Estimates from a network trained on simulations for known or invented materials (not simulated directly).

[ML-DFT (r2SCAN)] RhY4S3 in Cmmm, orthorhombic: formation energy = -1.89 eV/atom
[ML-r2SCAN+rVV10 with HSE06 band edges] rhombohedral Ba3Nb2O8(01-12)/orthorhombic SrGd2O4(001) heterostructure (remark: 4f levels left out): valence offset (film less substrate) = -1.02 eV